Crystal & Space group & System & Theory & Remark & Result \\
\hline
VSe₂/single-layer SnS₂ junction & - & - & ML-r2SCAN+rVV10 with HSE06 band edges & this method failed a lab check & n-type SBH 0.3 eV \\
RbHI2 & I4/mcm & (312) surface & ML-r2SCAN & - & ionization potential (IP) 6.0 eV \\
trigonal Y₃In₂Si₄Ir₂Au₁₇ & P3̄m1 & - & ML-r2SCAN & - & ħω_p 4.0 eV \\
triclinic Cs₄Tb₄Re₂Si₄O₂₃ & P1̄ & - & ML-r2SCAN & - & static ε_r 9 \\
rhombohedral Nb₃H₁₂C₂₀N₉O₂₀ & R3̄m & - & ML-HSE06 & - & static ε_r 5.7 \\
a-SiO₂/(Ag,Y)O_x/a-HfO₂ (Ag:Y = 75:25 in the interlayer) & - & - & ML-r2SCAN & a learned potential made the glass; this method failed a lab check; the HfO2 is largely crystalline & threshold voltage shift ΔV_th -0.89 V \\
CaMg(CO3)2 & R-3 & Pm on Ca's site & ML-HSE06 & further charges may be stable; 4f levels left out & (+1/0) donor level above the valence band 5.5 eV \\
rhombohedral La₂Ni₃Ge & R3̄m & - & ML-r2SCAN & - & ħω_p 4.0 eV \\
In₀.₈₇₅Al₀.₁₂₅As/In₀.₀₆₂₅Ga₀.₉₃₇₅As heterojunction on a (001) InP substrate & - & - & ML-HSE06 + spin-orbit coupling & this method failed a lab check & valence band step from the second layer to the first layer -0.1 eV \\
tetragonal PdS(110) with a MAX-phase Ti₂AlN(0001) overlayer & - & - & ML-r2SCAN+rVV10 with HSE06 band edges & this method failed a lab check & n-type SBH -0.1 eV \\
trigonal ordered Cs₀.₅K₀.₅Hg₀.₅Zn₀.₅As & P3m1 & - & ML-HSE06 & - & estimated band gap 0.3 eV \\
rhombohedral BaTiO₃(112̄0) with a hexagonal WN(0001) overlayer & - & - & ML-r2SCAN+rVV10 with HSE06 band edges & this method failed a lab check & n-type SBH 0.3 eV \\